Machine-learning estimates:

At the ML-HSE06 hybrid DFT level, amorphous Ge60Al30Ta10 oxynitride with 32% N (remark: a learned potential made the glass) shows a predicted gap with tail states of 3.66 eV.
At the ML-DD-RSH-CAM level, In(Ca) in orthorhombic CaIn2O4 in Pnma, #62 (remark: further charges may be stable) shows a transition level above valence band (+1/0) of 4.19 eV.
According to ML-r²SCAN, quasi-harmonic to first order, LiZr4N5 in I4/m has a mean linear thermal expansion at 300 K by r2SCAN of 7.9 10⁻⁶/K.
According to ML-r2SCAN meta-GGA, the W3Ir–a-Al2O3 interface, with 7 O/nm² at the interface (remark: a learned potential made the glass; this method failed a lab check) has an effective work function of 5.11 eV.